| Compound | Theory | Remark | Work of adhesion Wad for rigid separation [J/m^2] |
|---|---|---|---|
| crystalline Hf3TaC4/amorphous Al2O3 interface, interfacial oxygen 7 nm⁻² | ML-r2SCAN meta-GGA | a learned potential made the glass | 1.80 |
| Sr3Be/amorphous HfSiO4 interface | ML-r2SCAN meta-GGA | a learned potential made the glass | 2.70 |
| ZrN/amorphous Al2O3 interface | ML-r2SCAN meta-GGA | a learned potential made the glass | 2.09 |
| crystalline HfAlN2 on amorphous HfO2 with 7 O/nm² between them | ML-r2SCAN meta-GGA | a learned potential made the glass | 5.36 |
| W3Re on amorphous ZrO2 | ML-r2SCAN meta-GGA | a learned potential made the glass | 3.20 |
| largely disordered NbZr/amorphous ZrO2 interface, interfacial oxygen 2 nm⁻² | ML-r2SCAN meta-GGA | a learned potential made the glass | 4.02 |
| Be3V/amorphous ZrO2 interface | ML-r2SCAN meta-GGA | a learned potential made the glass | 3.29 |
| Ta3Al/amorphous ZrO2 interface, interfacial oxygen 4.5 nm⁻² | ML-r2SCAN meta-GGA | a learned potential made the glass | 3.33 |
| MnTi/amorphous ZrO2 interface, interfacial oxygen 4.5 nm⁻² | ML-r2SCAN meta-GGA | a learned potential made the glass | 4.05 |
| RuPd/amorphous HfO2 interface, interfacial oxygen 7 nm⁻² | ML-r2SCAN meta-GGA | a learned potential made the glass | 2.10 |
| crystalline AlCr/amorphous ZrO2 interface | ML-r2SCAN meta-GGA | a learned potential made the glass | 2.66 |
| Sc3Co on amorphous HfO2 | ML-r2SCAN meta-GGA | a learned potential made the glass | 3.82 |